Machine-learning estimates, not calculations

* h-BN (P63/mmc), complex of a La_B substitution and oxygen replacing a nitrogen atom: estimated HSE06 (remark: shallow levels aren't counted) +1/0 thermodynamic level (from VBM) 3.66 eV
* θ-Al2O3 (C2/m), Zn on the Al sublattice adjacent to the N_O substitutional defect: estimated HSE06 (remark: shallow levels aren't counted) ε(0/-1) above the valence band maximum 2.13 eV
* 2H-WS2, Al_W substitution next to F on the S site: estimated HSE06 (remark: shallow levels aren't counted) energy of the 0/-1 transition above the valence band top 0.02 eV
* wurtzite GaN, S_N substitutional defect next to one Ag atom in place of a host Ga atom: estimated HSE06 (remark: shallow levels aren't counted) position of the +1/0 level above the VBM 0.43 eV
* Si2N2O (Cmc21), P on O's site next to interstitial vanadium (V, which isn't a vacancy): ML-estimated HSE06 hybrid DFT (remark: shallow levels aren't counted) (-1/-2) level relative to the valence band maximum 6.07 eV
* ZnTe (F-43m), S_Te substitution beside a Mn atom occupying a Zn site: surrogate HSE06 (remark: shallow levels aren't counted) position of the 0/-1 level above the VBM 1.35 eV
* wurtzite AlN, nearest-neighbor pair of a Ca_Al substitution and an As_N substitution: ML-predicted HSE06 (remark: shallow levels aren't counted) +3/+2 charge-state transition energy above the VBM 0.9 eV
* ceria (CeO2), indium at a cerium site beside a germanium atom occupying a cerium site: ML-HSE06 (remark: shallow levels aren't counted) -1/-3 level relative to the VBM 3.18 eV
* monoclinic HfO2, P_Hf-Zr_Hf pair: estimated HSE06 (remark: shallow levels aren't counted) transition level above valence band (+1/-1) 4.04 eV
* zinc-blende SiGe (F-43m), As on Si's site next to Bi on Ge's site, an ordered alloy: estimated HSE06 (remark: shallow levels aren't counted) +1/0 level relative to the VBM 0.74 eV
* 3C-SiC, Cl on Si's site next to F on Si's site: ML-predicted HSE06 (remark: shallow levels aren't counted) +2/+1 thermodynamic level (from VBM) 1.29 eV
* zinc-blende CdTe (F-43m), Ni atom at an interstitial site beside substitutional Se on the Te sublattice: ML-predicted HSE06 (remark: shallow levels aren't counted) location of ε(+2/+1) above the valence band edge 0.34 eV